Machine-learning estimates, not calculations

When monoclinic PbTi3O7(001) on top of orthorhombic MoO3(100) is calculated with ML-predicted r²SCAN+rVV10, the interfacial work of separation is 0.25 J/m². When hexagonal TaGe2(10-10) on top of cubic ThN(100) is calculated with ML-predicted r²SCAN+rVV10, the interfacial work of separation is 2.37 J/m². When B-ended aluminium diboride-type MgB2(0001) with a Pd(111) overlayer is calculated with ML-predicted r²SCAN+rVV10 (remark: this method has passed no lab check, and failed one on pairs that react), the interfacial work of separation is 4.36 J/m². When P63/mcm Sc5Si3(0001) on P63/mmc Ti(0001) is calculated with ML-predicted r²SCAN+rVV10, the interfacial work of separation is 3.68 J/m². We ran ML-predicted r²SCAN+rVV10 on Pm-3m Ba3SnO(111) on P63/mmc Nb4AlC3(0001) and found that its interfacial work of separation is 2.09 J/m². When cubic Rh(110) on top of tetragonal Ta2B(001) is calculated with ML-predicted r²SCAN+rVV10, the interfacial work of separation is 5.85 J/m². When cubic Ta(110) on top of cubic GaN(110) is calculated with ML-predicted r²SCAN+rVV10 (remark: this method failed a lab check: work of separation), the interfacial work of separation is 3.87 J/m². When cubic Nb(110) on top of cubic Cu(100) is calculated with ML-predicted r²SCAN+rVV10, the interfacial work of separation is 3.67 J/m². We ran ML-predicted r²SCAN+rVV10 on cubic Co2FeAl(110) on top of cubic LiTl(110) and found that its interfacial work of separation is 1.99 J/m². We ran ML-predicted r²SCAN+rVV10 on hexagonal Sr(0001) on top of tetragonal Th2N2Te(102) (remark: this method failed a lab check: work of separation) and found that its interfacial work of separation is 0.85 J/m². When Pmmn Cu3Ge(001) on Fm-3m Al(100) is calculated with ML-predicted r²SCAN+rVV10, the interfacial work of separation is 2.26 J/m². When Cmcm Pd3S(001) on P-3m1 Ta2C(0001) is calculated with ML-predicted r²SCAN+rVV10, the interfacial work of separation is 4.13 J/m². We ran ML-predicted r²SCAN+rVV10 on I4/mmm Rb2HgO2(110) on I4/mmm Ba2ZnN2(001) and found that its interfacial work of separation is 0.7 J/m². When P63/mmc Ti2InN(0001) on P-421c Pd4Se(001) is calculated with ML-predicted r²SCAN+rVV10, the interfacial work of separation is 5.14 J/m². We ran ML-predicted r²SCAN+rVV10 on tetragonal Mo5Si3(110) on top of rhombohedral CuInO2(01-12) (remark: this method failed a lab check: work of separation) and found that its interfacial work of separation is 1.84 J/m². When cubic PdCu3(110) on top of cubic YH2(110) is calculated with ML-predicted r²SCAN+rVV10, the interfacial work of separation is 2.86 J/m².